## Al impurity in Pd at T = 750 K
ML-r²SCAN results
segregation free energy at grain boundaries (ΔF_seg): -0.2 eV